Surrogate-model predictions

ML-estimated HSE06 gives Hf on B's site next to Si on B's site in cubic BAs (F-43m) a binding energy of the complex for neutral pair from neutral constituents (positive = bound) of -0.2 eV.
surrogate HSE06 predicts that the Ta-Li pair (Ta_Zr–Li_Hf) in HZO (HfZrO4) (Pc, No. 7) (modeled as an ordered alloy) has a binding energy of the complex for Fermi level at the host's own trapped hole's level (positive = bound) of 0.15 eV.
ML-estimated HSE06 predicts that Ca on Si's site next to Li on Si's site in ZrSiO4 (I41/amd) has a binding energy of the complex for Ca_Si′′ + Li_Si′ -> (Ca_Si-Li_Si)′′′ (positive = bound) of 0.45 eV.
estimated HSE06 gives the Cl-C pair (Cl_N–C_N) in wurtzite gallium(III) nitride a binding energy of the complex for EF at midgap (positive = bound) of 1 eV.
ML-HSE06 predicts that the F-Zn pair (F_i–Zn_C) in carbon (C) (Fd-3m, No. 227) has a binding energy of the complex for Zn_C^{×} + F_i′ -> (Zn_C-F_i)′ (positive = bound) of 2.03 eV.
surrogate HSE06 gives the K-vacancy pair (K_i–V_Al) in zinc-blende aluminum arsenide a binding energy of the complex for EF at the CBM (positive = bound) of 1.89 eV.
ML-HSE06 gives the P-Mo pair (P_As–Mo_Ga) in zinc-blende gallium(III) arsenide (F-43m, No. 216) a binding energy of the complex for Mo_Ga^{×} + P_As^{×} -> (Mo_Ga-P_As)^{×} (positive = bound) of 0.22 eV.
ML-HSE06 gives the Se-N pair (Se_Ge–N_Ge) in alpha-germanium a binding energy of the complex for N_Ge′ + Se_Ge^{••} -> (N_Ge-Se_Ge)^{•} (positive = bound) of 1.97 eV.
ML-predicted HSE06 gives a defect pair of a vanadium interstitial and Te incorporated on the P sublattice in zinc-blende gallium(III) phosphide a binding energy of the complex for neutral pair from neutral constituents (positive = bound) of 0.33 eV.
surrogate HSE06 predicts that Si on O's site next to Sn on Ge's site in α-quartz GeO2 (P3121) has a binding energy of the complex for Si_O^{•} + Sn_Ge^{×} -> (Si_O-Sn_Ge)^{•} (positive = bound) of 1.13 eV.
ML-predicted HSE06 predicts that the Mg-As pair (Mg_Ga–As_O) in beta-gallia (C2/m, No. 12) has a binding energy of the complex for As_O^{•••••} + Mg_Ga′ -> (As_O-Mg_Ga)^{••••} (positive = bound) of 2.56 eV.
ML-HSE06 predicts that the N-C pair (N_O–C_Y) in C-type yttrium(III) oxide has a binding energy of the complex for C_Y′′′ + N_O′ -> (C_Y-N_O)′′′′ (positive = bound) of 0.31 eV.